Values estimated by a neural network for known or invented materials.

Al10Ni3Rh (P6_3/mmc, hexagonal) / ML-DFT-r2SCAN / 700–1350 nm absorption cross section per volume of a sphere in water in the small-particle limit 3.76 μm²/μm³
ScPdY11 (C2/m, monoclinic) / ML-DFT-r2SCAN / 700–1350 nm absorption cross section per volume of a sphere in water in the small-particle limit 6.11 μm²/μm³
Sr2HfCoNi2Sb4 (Amm2, orthorhombic) / ML-DFT-r2SCAN / 700–1350 nm absorption cross section per volume of a sphere in water in the small-particle limit 6.49 μm²/μm³
LaMnAl5Zn2Au (C2) / ML-DFT-r2SCAN / 700–1350 nm absorption cross section per volume of a sphere in water in the small-particle limit 4.18 μm²/μm³
NbCrAu2 (P4/mmm) / ML-DFT-r2SCAN / 700–1350 nm absorption cross section per volume of a sphere in water in the small-particle limit 4.23 μm²/μm³
Hf3Ni2Pt3 (Immm, orthorhombic) / ML-DFT-r2SCAN / 700–1350 nm absorption cross section per volume of a sphere in water in the small-particle limit 5.07 μm²/μm³
Sc6InGaS4 (Pm, monoclinic) / ML-r2SCAN+rVV10 / 700–1350 nm absorption cross section per volume of a sphere in water in the small-particle limit 7.44 μm²/μm³
MgPtCuZn (I-4m2) / ML-DFT-r2SCAN / 700–1350 nm absorption cross section per volume of a sphere in water in the small-particle limit 2.45 μm²/μm³
CeNi2Sn2 (I4/mmm, tetragonal) / ML-DFT-r2SCAN / 700–1350 nm absorption cross section per volume of a sphere in water in the small-particle limit 8.50 μm²/μm³
Y2TiNiPt2Ge3 (Amm2, orthorhombic) / ML-DFT-r2SCAN / 700–1350 nm absorption cross section per volume of a sphere in water in the small-particle limit 4.67 μm²/μm³
Ba5Al10Ag3Ge5Rh2 (P-6m2, hexagonal) / ML-DFT-r2SCAN / 700–1350 nm absorption cross section per volume of a sphere in water in the small-particle limit 5.78 μm²/μm³
ScFe2Ge (P6_3/mmc, hexagonal) / ML-DFT-r2SCAN / 700–1350 nm absorption cross section per volume of a sphere in water in the small-particle limit 5.37 μm²/μm³